Calculated results with some random noise added

Task: estimate the approximate HSE result for La on Hf's site next to Ta on Hf's site in HfO2 in Pca21 (remark: some electrons of La_Hf–Ta_Hf(-4) may be the host's own; La_Hf–Ta_Hf(-4) may not be converged).
Answer: transition level above valence band (-3/-4) 5.12 eV